Rough figures, taken from calculations and perturbed at random

rock-salt MgO, +1 state of interstitial Al by approximate r2SCAN → migration enthalpy (in all three dimensions) 1.8 eV